Estimated by a model fitted to DFT

Hf0.5Zr0.5O2 in hafnia's polar orthorhombic form, with Hf and Zr in alternate (001) planes, Hf in place of one Zr atom paired with a missing O atom
functional: surrogate HSE06
binding energy (positive if they attract) (Hf_Zr(0) + v_O(0) → Hf_Zr–v_O(0)): 0.05 eV

GaSb [F-43m], migration of interstitial Ru, zinc-blende, charge +1
functional: ML-predicted r2SCAN
long-range migration barrier: 0.64 eV

α-quartz SiO2, Li_i-O_i complex
functional: ML-predicted HSE06
equilibrium binding energy at mid-gap: 2.14 eV

2H-WSe2 [P63/mmc], B substituting for W with N occupying one Se site as its nearest neighbour
functional: ML-predicted HSE06
binding energy (positive if they attract) (B_W(-1) + N_Se(0) → B_W–N_Se(-1)): -0.21 eV

TiO2, Fe_Ti bound to a nearest-neighbour Ti vacancy in the -4 charge state, rutile
functional: estimated HSE06
migration barrier: 1.93 eV

bixbyite In2O3, nearest-neighbour configuration of the F interstitial and an interstitial O atom
functional: estimated HSE06
energy lowering upon pairing, F_i(0) + O_i(+1) → F_i–O_i(+1): 0.77 eV

β-Si3N4 [P63/m], nearest-neighbor pair of a S_N substitution and As on the N site
functional: surrogate HSE06
binding energy for As_N(0) + S_N(-1) → As_N–S_N(-1): 0.49 eV

4H-SiC [P63mc], complex of Ge at a Si site and Zn in place of one Si atom
functional: ML-predicted HSE06
defect-pair binding energy for Ge_Si(0) + Zn_Si(-1) → Ge_Si–Zn_Si(-1): -0.03 eV

InGaZnO4 [P2/m], N at a site normally held by O immediately neighbouring substitutional Be on the Zn site, an ordered alloy
functional: surrogate HSE06
binding energy (positive if they attract) (Fermi level at the conduction band's bottom): -0.07 eV

wurtzite AlN [P63mc], single Co interstitial with substitutional Li on the Al site as its nearest neighbour
functional: ML-HSE06
remark: shallow levels aren't counted
0/-1 charge-state transition energy above the VBM: 2.73 eV

rutile SnO2, Be_Sn + V_Sn complex with charge -6
functional: surrogate HSE06
energy barrier for diffusion (excluding formation): 1.88 eV

2H-WS2 [P63/mmc], Be substituting for W paired with Ca on the W site
functional: ML-estimated HSE06
association energy for Be_W(0) + Ca_W(0) → Be_W–Ca_W(0): 1.82 eV

Al2O3 [C2/m], interstitial platinum diffusion, θ-phase, charge +1
functional: ML-predicted HSE06
migration energy: 0.59 eV

CuAu-I ordered InGaAs2, Ga substituting for In paired with the K interstitial at nearest-neighbour distance, an ordered alloy
functional: surrogate HSE06
equilibrium binding energy at the conduction band's bottom: 0.04 eV

zinc-blende GaAs, one Ti atom in place of a host Ga atom immediately neighbouring one C atom in place of a host As atom
functional: ML-estimated HSE06
association energy for C_As(-1) + Ti_Ga(0) → C_As–Ti_Ga(-1): 0.07 eV

HfSiO4 [I41/amd], interstitial N [+1], zircon-type
functional: ML-predicted r2SCAN
migration barrier: 1.87 eV